Approximate values from a learned model for known or invented materials (not calculations).

[ML-r2SCAN with HSE06 band edges] TiZn3–AlGaSb2(110) interface (remark: this method failed a lab check): Ec − EF at the interface = 0.43 eV
[ML-r2SCAN with HSE06 band edges] ScCo–Ga2AsP(001) interface (remark: this method failed a lab check): Ec − EF at the interface = 0.74 eV
[ML-r2SCAN with HSE06 band edges] platinum silicide–4H-SiC(0001) interface (remark: this method failed a lab check): Ec − EF at the interface = 1.83 eV
[ML-r2SCAN with HSE06 band edges] TaSn2–silicon(110) interface, with Al segregated at the interface (remark: this method failed a lab check): Ec − EF at the interface = 0.54 eV
[ML-r2SCAN with HSE06 band edges] Mo3Ga–silicon(100) interface, with As segregated at the interface (remark: this method failed a lab check): Ec − EF at the interface = 0.43 eV
[ML-r2SCAN with HSE06 band edges] Sc5Sn3–H-terminated diamond(100) interface (remark: this method failed a lab check): Ec − EF at the interface = 4.66 eV
[ML-r2SCAN with HSE06 band edges] TiNi3–gallium nitride (0001) interface (remark: this method failed a lab check): Ec − EF at the interface = 1.06 eV
[ML-r2SCAN with HSE06 band edges] VRh3–AlGaN2(000-1) interface (remark: this method failed a lab check): Ec − EF at the interface = 1.90 eV